Formula  Symmetry  Case  Method  Remark  E(+/0) - E_VBM [eV]
Lu2WO6  P212121  N on O's site  ML-hybrid DFT (HSE06)  further charges may be stable  2.01
cadmium diphosphide (CdP2)  P4_32_12, #96  substitutional selenium on the phosphorus site  ML-DD-RSH-CAM  further charges may be stable  1.66